# Properties predicted by machine learning (not simulated directly)

## Mg₂ScWO₆ in P1, triclinic
ML-r2SCAN+U+rVV10 results
conduction-band effective mass: 3.7 m_0

## LiSrYSe3 in P-1
ML-DFT (r2SCAN) results
conduction-band effective mass: 0.50 m_0

## Rb₆Si₂₀B₄N₁₄O₂₁ in P-3m1, trigonal
ML-DFT (r2SCAN) results
conduction-band effective mass: 1.02 m_0

## Tb₅N₂Br₉ in P2₁/c, monoclinic
ML-r2SCAN+rVV10 results
conduction-band effective mass: 5.4 m_0

## Au₂GeS₃ in Cmc2₁, orthorhombic
ML-r2SCAN+rVV10 results
conduction-band effective mass: 0.49 m_0

## Nb₈In₃CuO₁₇ in P-3m1, trigonal
ML-r2SCAN+U results
conduction-band effective mass: 2.24 m_0

## Li₆Zr₂Bi₃Sb₃Pb₂O₂₆ in Pnn2, orthorhombic
ML-DFT (r2SCAN) results
conduction-band effective mass: 0.49 m_0

## BaLaCrSiO₆ in Pc, monoclinic
ML-r2SCAN+U results
conduction-band effective mass: 1.89 m_0

## BaSr₂Ge₃Te₃O₁₈ in Pm, monoclinic
ML-DFT (r2SCAN) results
conduction-band effective mass: 0.46 m_0

## ordered Cd₀.₅Zn₀.₅S₂C₂N₂ in I-4, tetragonal
ML-DFT (r2SCAN) results
conduction-band effective mass: 2.60 m_0

## CsReO4 in I41/amd
ML-DFT (r2SCAN) results
conduction-band effective mass: 2.72 m_0

## K₄SnS₃ in P4/ncc, tetragonal
ML-r2SCAN+rVV10 results
conduction-band effective mass: 1.07 m_0

## Nd₃PS₃ in Pnma, orthorhombic
ML-DFT (r2SCAN) results
conduction-band effective mass: 0.38 m_0

## Sr₄Al₆O₁₃ in Iba2, orthorhombic
ML-HSE06 with spin-orbit coupling where it matters, over all directions results
conduction-band effective mass: 0.47 m_0

## KPdF₅ in C2/c, monoclinic
ML-DFT (r2SCAN) results
conduction-band effective mass: 2.19 m_0

## Si₄H₈Br₁₂O₆ in P2₁/c, monoclinic
ML-r2SCAN+rVV10 results
conduction-band effective mass: 0.49 m_0

## CaGd₂Se₄ in I-42d, tetragonal
ML-r2SCAN, without spin-orbit coupling, over all directions results
conduction-band effective mass: 1.54 m_0

## In₂(TeO₃)₃ in P6₃/m, hexagonal
ML-DFT (r2SCAN) results
conduction-band effective mass: 1.35 m_0

## SrSn₂Te₃ in Immm, orthorhombic
ML-r2SCAN+rVV10 results
conduction-band effective mass: 0.177 m_0

## C8H14N4Se in P-1
ML-r2SCAN+rVV10 results
conduction-band effective mass: 4.8 m_0

## sodium yttrium sulfide in R3m, rhombohedral
ML-DFT (r2SCAN) results
conduction-band effective mass: 0.60 m_0

## Sr₂RuSnO₆ in P2₁/c, monoclinic
ML-DFT (r2SCAN) results
conduction-band effective mass: 4.6 m_0

## C₈H₈BrNO₂ in P2₁, monoclinic
ML-r2SCAN+rVV10 results
conduction-band effective mass: 6.0 m_0

## CsAuTe₂Se in C2/c, monoclinic
ML-r2SCAN+rVV10 results
conduction-band effective mass: 0.35 m_0

## Ba₃CaCoO₆ in R-3c, rhombohedral
ML-r2SCAN+U results
conduction-band effective mass: 9.8 m_0

## germanium monoxide in Pbcm, orthorhombic
ML-r2SCAN+rVV10 results
conduction-band effective mass: 0.51 m_0

## LaYMgO₄ in P2₁/m, monoclinic
ML-DFT (r2SCAN) results
conduction-band effective mass: 0.81 m_0

## Ba₃Ce₂ZrP₆ in C2/m, monoclinic
ML-r2SCAN+rVV10 results
conduction-band effective mass: 3.5 m_0

## Tl₂KNiF₆ in Pmc2₁, orthorhombic
ML-r2SCAN+U results
conduction-band effective mass: 2.16 m_0

## Ca4LaBiTa2O12 in P1
ML-DFT (r2SCAN) results
conduction-band effective mass: 1.55 m_0

## RbAl₅S₈ in C2/m, monoclinic
ML-DFT (r2SCAN) results
conduction-band effective mass: 0.66 m_0

## AgNi₃(KVO₄)₂(VO₄) in C2/c, monoclinic
ML-r2SCAN+U results
conduction-band effective mass: 11.1 m_0